* CeVSi4 (#8), (1 1 1) surface: ML-DFT (r2SCAN) meta-GGA (r2SCAN) adsorption energy for *N -1.27 eV
* bilayer Cu3Te2O6Br2: ML-r2SCAN+rVV10 (remark: this method failed a lab check) energy per unit area required to separate the layers 0.272 J/m^2